Estimates, from a fitted model

ML-estimated formation enthalpy [eV/atom]:
Dy6Mn7SeO25: -2.7
AgReS4: -0.32
InCl3: -1.4
Ti0.934Nb0.152Al0.7769Ag0.1371: -0.38
La6N5: -1.5
Dy4Si5O16: -3.5
TeWO5: -1.7
MnMg2: 0.03
Sc6C5: -0.71
Pd0.2Co0.8Br2: -0.65
ReAl2Cu: -0.34
MgSe2: -1.0
Co13C4: 0.08
TePtO4 (Cmcm): -0.9
Ce3Ga (P63/mmc): -0.39
Nd2Ti2S7: -1.9
ZnH3: 0.12
K3Si3MoN7: -1.0
Ho2Zr4CN6: -1.8
Na3Cd2: -0.06
GeCl: -0.63
In2Ru: -0.15
Sr3In2O8 (R3c): -2.3